LaAg3Si2 in P6/mmm by ML-r2SCAN -> plasma frequency 4.33 eV
HfNpC₂ in R-3m, neutral C monovacancy (V_C), C-rich by ML-r2SCAN -> formation energy 1.39 eV
Ga (010)/CeO₂ (111) by ML-r2SCAN+rVV10 with HSE06 band edges -> electron barrier 0.76 eV
Hf₀.₈₅Mg₀.₁₅O₁.₄₆N₀.₂₆ glass by ML-r2SCAN+rVV10 (remark: a learned potential made the glass) -> formation energy -3.33 eV/atom
Sr₃(PO₄)₂ (strontium orthophosphate) in R-3m, (0001) surface plane by ML-r2SCAN -> ionization potential 4.53 eV
P4/nmm Bi₂OS₂ (001) covered by P2₁/c La₂SiO₅ (100) by ML-r2SCAN+rVV10 (remark: this method failed a lab check) -> work of separation 0.57 J/m²
In₂Pd₅Zr in I4/mmm by ML-r2SCAN -> bulk modulus 153 GPa
SnLa₂Ge₃(100) surface in Fd-3m by ML-r2SCAN+rVV10 -> work function 3.68 eV
As₉Sb₁₅Se₇₆ glass (at.%) by ML-r2SCAN+D3 (remark: a learned potential made the glass) -> estimated gap without tail states 1.23 eV
MgRuCa₂(110) surface in P4/mmm by ML-r2SCAN -> surface energy 0.66 J/m2
Bi₃Ga₅ in P6₃/mcm, Ga diffusion via vacancies, path: the easiest by ML-r2SCAN+rVV10 on a learned potential's paths -> migration barrier 0.33 eV
Sn3Bi4Rh4 in R-3m by ML-r2SCAN (remark: without LO-TO splitting) -> highest zone-center phonon 203 cm-1
Cs2RbLi3O6 in P21/c, neutral O vacancy, O-rich by ML-r2SCAN -> formation energy 0.69 eV
Au2CuAl in P4/mmm by ML-PBEsol with spin–orbit coupling -> resistivity at 300 K 8.5 μΩ cm
amorphous Ta76Zr13Si6Ti5 oxide by ML-r2SCAN (remark: a learned potential made the glass) -> static dielectric constant 18.1
SnPtSe in P2₁3 by ML-HSE06, on the structure from r2SCAN+rVV10 -> electronic permittivity in HSE06 19.8
Mn₄Sr₃CaO₁₂ in R-3m by ML-r2SCAN+U -> bulk modulus 185 GPa
NpCaCuO₅ in C2/c by ML-r2SCAN -> hole mass 4.4 m_e
film of Ta₅Si₃ on SiGe (100) by ML-r2SCAN -> interface energy 1.54 J/m²
(Ga₂O₃)₀.₃₈₉(ZnO)₀.₃₃₃(GeO₂)₀.₂₇₈ glass by ML-r2SCAN+rVV10 (remark: a learned potential made the glass) -> formation energy -1.86 eV/atom
(ScO)₂F₄·3H₂O in C2/c by ML-r2SCAN+U+rVV10 and HSE06 -> electronic permittivity 2.42
Mn₂LaGe₂ in I4/mmm by ML-r2SCAN -> mean linear thermal expansion at 300 K 12.9 ppm/K
Be₂MgTe₃(33-1) surface in Cc by ML-r2SCAN+rVV10 -> surface energy 0.51 J/m2
Li2P2O7 in C2/c by ML-r2SCAN (remark: without LO-TO splitting) -> highest zone-center phonon 1289 cm-1